According to ML-PBEsol, ErHfN2 in #141 has a resistivity ρ at 300 K of 11.6 uOhm cm.

According to ML-PBEsol, Bi3Co7Ni12 in #166 has a resistivity ρ at 300 K of 18.5 uOhm cm.

According to ML-r²SCAN, Fe64InSi63 in #221 has a resistivity ρ at 300 K of 22.0 uOhm cm.

According to ML-r²SCAN, Pt2As in Cmc21 has a resistivity ρ at 300 K of 54 uOhm cm.

According to ML-PBEsol, OTe4Y5 in #65 has a resistivity ρ at 300 K of 83 uOhm cm.

According to ML-r²SCAN, Ag3Ge in #59 has a resistivity ρ at 300 K of 12.1 uOhm cm.

According to ML-r²SCAN, Mo2Sr in I4/mcm has a resistivity ρ at 300 K of 42.4 uOhm cm.

According to ML-r²SCAN, Zr2ZnInAg4 in Pmm2 has a resistivity ρ at 300 K of 37.2 uOhm cm.

At the ML-r²SCAN level, CPdZr3 in #217 shows a resistivity ρ at 300 K of 108 uOhm cm.

According to ML-r²SCAN, GeSi2Y in #194 has a resistivity ρ at 300 K of 23.1 uOhm cm.

According to ML-r²SCAN, Sn2S3 (tin sesquisulfide) in #164 has a resistivity ρ at 300 K of 87 uOhm cm.

At the ML-r²SCAN level, Au3Ba3Pd in #44 shows a resistivity ρ at 300 K of 36.9 uOhm cm.

According to ML-PBEsol, As4MoV3 in #187 has a resistivity ρ at 300 K of 36.8 uOhm cm.

According to ML-r²SCAN, Hf3PS2 in #189 has a resistivity ρ at 300 K of 32.5 uOhm cm.

At the ML-PBEsol level, Au2PtZn6 in #69 shows a resistivity ρ at 300 K of 8.2 uOhm cm.

According to ML-r²SCAN, Co4PtSe4Ti3Y5 in #47 has a resistivity ρ at 300 K of 73 uOhm cm.